Machine-learning estimates, not calculations

Compound	Symmetry	System	Theory	Remark	Result
rock-salt tantalum(IV) carbide	-	migration of the Be_C–Vac_C pair	ML-estimated r2SCAN meta-GGA	-	migration barrier 4.78 eV
baddeleyite-type hafnium(IV) oxide	-	Ni–Be defect pair (Ni_Hf–Be_i)	surrogate HSE06 hybrid DFT	-	binding energy (positive if they attract) (between neutral defects) 7.44 eV
magnesium monoxide	-	F–Li defect pair (F_i–Li_i)	estimated HSE06 hybrid DFT	-	binding energy (positive if they attract) (F_i(0) + Li_i(+1) → F_i–Li_i(+1)) 0.31 eV
2H-tungsten(IV) sulfide	-	Mg–Ta defect pair (Mg_W–Ta_W)	ML-HSE06 hybrid DFT	-	binding energy (positive if they attract) (Fermi level at the conduction band's bottom) -1.51 eV
HfSiO4	I41/amd	Mg on Si's site next to P on O's site	ML-predicted HSE06 hybrid DFT	shallow levels aren't counted	transition level above valence band (+1/-1) 3.15 eV
bixbyite diindium trioxide	-	migration of the H interstitial, charge state -1	ML-estimated r2SCAN meta-GGA	-	migration barrier 1.41 eV
h-boron nitride	-	Fe–Li defect pair (Fe_i–Li_i)	ML-predicted HSE06 hybrid DFT	shallow levels aren't counted	transition level below conduction band (+1/0) 1.56 eV
indium gallium zinc oxide	#10	Sc–F defect pair (Sc_Ga–F_i), ordered alloy	estimated HSE06 hybrid DFT	-	binding energy (positive if they attract) (between neutral defects) 0.49 eV
zinc-blende GaP	F-43m	Zn on Ga's site next to interstitial Ni	surrogate HSE06 hybrid DFT	-	binding energy (positive if they attract) (Zn_Ga(-1) + Ni_i(+1) → Zn_Ga–Ni_i(0)) 0.62 eV
4H-carborundum	-	migration of the F_Si–Vac_Si pair, charge state -1	ML-predicted r2SCAN meta-GGA	-	migration barrier 5.95 eV
cubic yttrium sesquioxide	-	Ge–Mn defect pair (Ge_Y–Mn_i)	ML-predicted HSE06 hybrid DFT	-	binding energy (positive if they attract) (Ge_Y(+1) + Mn_i(+2) → Ge_Y–Mn_i(+3)) 0.35 eV
CuAu-I ordered InGaAs2	#115	Sr–Co defect pair (Sr_Ga–Co_i), ordered alloy	ML-estimated HSE06 hybrid DFT	-	binding energy (positive if they attract) (Sr_Ga(-1) + Co_i(+2) → Sr_Ga–Co_i(+1)) 0.74 eV